Surrogate-model predictions

the interface between TiAl (101) and V₂C (110) was studied in ML-r2SCAN+rVV10 (remark: this method has passed no lab check, and failed one on pairs that react), where its work of separation W_sep equals 4.02 J/m2.
F-43m AlP(110) on I-42d ZnGeP2(110) was studied in ML-r2SCAN+rVV10, where its work of separation W_sep equals 2.18 J/m2.
Within ML-r2SCAN+rVV10, TbTe (100) covered by V₃S (110) is found to have a work of separation W_sep of 1.6 J/m2.
Within ML-r2SCAN+rVV10, AlF₃ (10-14) covered by Sr₂PdO₃ (001) is found to have a work of separation W_sep of 0.67 J/m2.
Within ML-r2SCAN+rVV10, ZnO (10-10) covered by TiH₂ (112) (remark: this method failed a lab check: work of separation) is found to have a work of separation W_sep of 1.7 J/m2.
Within ML-r2SCAN+rVV10, MgF₂ (110) covered by Sn (101) (remark: this method failed a lab check: work of separation) is found to have a work of separation W_sep of 0.37 J/m2.
CoF₂ (100) covered by YAg (110) was studied in ML-r2SCAN+rVV10 (remark: this method failed a lab check: work of separation), where its work of separation W_sep equals 2.16 J/m2.
Ti₂AlN (10-10) covered by NbC (100) was studied in ML-r2SCAN+rVV10, where its work of separation W_sep equals 1.72 J/m2.
TiH₂ (101) covered by VNi₃ (101) was studied in ML-r2SCAN+rVV10, where its work of separation W_sep equals 3.43 J/m2.
Within ML-r2SCAN+rVV10, Cmcm TaB(001) on Cmce P(010) (remark: this method failed a lab check: work of separation) is found to have a work of separation W_sep of 2.74 J/m2.
the interface between Cu (111) and TiAl-terminated Ti₃AlN (001) was studied in ML-r2SCAN+rVV10 (remark: this method has passed no lab check, and failed one on pairs that react), where its work of separation W_sep equals 3.1 J/m2.
Within ML-r2SCAN+rVV10, Ag₂O₃ (010) covered by LaCuO₃ (01-12) (remark: this method failed a lab check: work of separation) is found to have a work of separation W_sep of 2.47 J/m2.
Within ML-r2SCAN+rVV10, KH (110) covered by ZnO (11-20) is found to have a work of separation W_sep of 1.28 J/m2.
VNi₃ (101) covered by ThNi₂ (10-10) was studied in ML-r2SCAN+rVV10, where its work of separation W_sep equals 5.2 J/m2.
GeSe (100) covered by CaGe₂O₅ (010) was studied in ML-r2SCAN+rVV10, where its work of separation W_sep equals 0.38 J/m2.
XeIF₇ (001) covered by TiIr₃ (100) was studied in ML-r2SCAN+rVV10 (remark: this method failed a lab check: work of separation), where its work of separation W_sep equals 0.71 J/m2.